Values estimated by a neural network for possibly hypothetical materials (not calculations).

With an ML model of the study of adsorption in HSE06+D4 (starting from r2SCAN's structures), we obtain for the (11-20) surface of V4AuC2Sb [P-6m2] a HSE06-D4 Ead of N of -1.66 eV. With ML-RPBE, we obtain for the (100) face of La6Ir3Pt [P21/m] an E_ads(C) from RPBE of 2.78 eV. Calculations on the (10-10) surface of ScInKr4F14 [P63mc] with ML-RPBE yield a RPBE-calculated adsorption energy E_ads for OH of 1.65 eV. Calculations on the (110) face of Gd2Zr3AlO [I-42d] with ML-RPBE yield a RPBE-calculated adsorption energy E_ads for OH of -2.13 eV. With ML-RPBE, we obtain for the (0001) face of V3Bi3As [P63/m] an E_ads(N) from RPBE of -0.86 eV. With ML-DFT (r2SCAN), we obtain for the (11-20) face of PtGa [R-3m] a r²SCAN ΔE_ads(F) of -0.64 eV. Calculations on the (111) face of FePt6Ag [P4/mmm] with ML-RPBE yield an E_ads(N) from RPBE of 0.40 eV. Calculations on the (010) surface of PtSiSb2 [P21/c] with ML-DFT (r2SCAN) yield a r²SCAN ΔE_ads(H) of -0.28 eV.